Machine-learned estimates follow: all values approximate what the named method would give, and none is a calculation or measurement. Some random noise has been added.

The entry for Al(001) bonded to TiSi2(111) (C54 type) with H impurities at 8.2e14 cm⁻² in between (remark: this method has passed no lab check, and failed one on pairs that react) records the surrogate r2SCAN+rVV10 relaxed work of separation as 1.48 J/m2.
What does surrogate r2SCAN+rVV10 give for the work of separation (relaxed separated slabs minus the joined interface, per unit area, with the impurity on its preferred side) of the CuPd(110)/Sr-terminated cubic perovskite-type SrVO3(001) interface after the addition of C at 11.0 atoms per nm² (remark: this method has passed no lab check, and failed one on pairs that react)? about 1.6 J/m2.
Density functional theory with surrogate r2SCAN puts the relaxed film-substrate work of separation for NiAl(110)/tungsten carbide-type MoC(10-10) with B at 1/2 monolayer coverage between film and substrate (remark: not checked against measurements) at 2.03 J/m2.
Modelling Al3Sc(111) in contact with SiC(11-20) (4H type) across an interface containing 2.8e14 F atoms per square centimetre (remark: this method failed its lab check) with surrogate r2SCAN+rVV10, one finds that the separation energy per unit area (after relaxation, impurity kept on the side that minimizes the energy) is 2.1 J/m2.
Checked the surrogate r2SCAN relaxed work of adhesion for Sb(0001) bonded to monazite-type LaPO4(010) with 1.88 ML of Cl in between (remark: not checked against measurements) and got about 0.0 J/m2.
The surrogate r2SCAN value of the work of separation (relaxed separated slabs minus the joined interface, per unit area, with the impurity on its preferred side) for the interface between Mg(0001) and ζ-Fe2N-type Mo2C(111) containing 4.1e14 atoms/cm² of N (remark: not checked against measurements) is 2.39 J/m2.
For the Pd(001)/ZrO2(101) (tetragonal zirconia type) boundary decorated with 14.3 atoms/nm² of C (remark: this method failed a lab check: a work of adhesion's change between two substrates), we find the surrogate r2SCAN+rVV10 interfacial work of separation to be 0.6 J/m2.
Using surrogate r2SCAN+rVV10, we find that the interfacial work of separation (both surfaces relaxed, impurity retained by the one that binds it more strongly) for the Mg(0001)/B-terminated aluminium diboride-type MgB2(0001) boundary decorated with 12.3 atoms/nm² of Cl (remark: this method has passed no lab check, and failed one on pairs that react) is about 2.6 J/m2.
For Sn(100) bonded to litharge-type SnO(001) with 0.64 ML of F in between (remark: this method failed a lab check: a work of adhesion's change between two substrates), the relaxed work of separation (impurity left on the energetically preferred surface) at the surrogate r2SCAN+rVV10 level of theory is 0.6 J/m2.
According to surrogate r2SCAN+rVV10, the work of separation (relaxed separated slabs minus the joined interface, per unit area, with the impurity on its preferred side) for an interface holding 1.3e15 atoms/cm² of C between Pb(001) and TaN-terminated TaN(11-21) (ε-TaN type) (remark: this method has passed no lab check, and failed one on pairs that react) equals about 0.36 J/m2.
Evaluating the relaxed work of separation (impurity left on the energetically preferred surface) for the Au(111)/Pd-terminated delafossite-type PdCoO2(0001) boundary decorated with Ti at an areal density of 2.1 nm^-2 (remark: this method has passed no lab check, and failed one on pairs that react) with surrogate r2SCAN+rVV10 gives 3.5 J/m2.
The surrogate r2SCAN result for the interfacial work of separation (both surfaces relaxed, impurity retained by the one that binds it more strongly) of an interface holding O at 3.9 atoms per nm² between Rh(001) and ZrO2(100) (polar orthorhombic hafnia type) (remark: not checked against measurements) is 1.4 J/m2.
The impurity-modified work of separation for Ni(111) on rock salt-type ZrN(110) with an amount of C equivalent to 0.18 ML where the two meet (remark: this method has passed no lab check, and failed one on pairs that react), according to surrogate r2SCAN+rVV10, is about 4.0 J/m2.
The predicted separation energy per unit area (after relaxation, impurity kept on the side that minimizes the energy) for Au(001) bonded to TaN-terminated ε-Fe2N-type Ta2N(10-11) with 9.9 atoms of B per square nanometre in between (remark: this method has passed no lab check, and failed one on pairs that react), using surrogate r2SCAN+rVV10, is 2.43 J/m2.
Density functional theory with surrogate r2SCAN+rVV10 puts the relaxed work of separation (impurity left on the energetically preferred surface) for the Sb(0001)/TiSi2(001) (C54 type) interface after the addition of 5.1 O atoms per square nanometre (remark: this method has passed no lab check, and failed one on pairs that react) at 0.58 J/m2.
